Estimated by a model fitted to DFT

| Crystal | Case | Method | Remark | Transition level above valence band (-5/-6) [eV] |
|---|---|---|---|---|
| ferroelectric orthorhombic hafnium oxide | manganese-vacancy pair (Mn_Hf–V_Hf) | ML-predicted DFT-HSE06 | shallow levels aren't counted | 3.89 |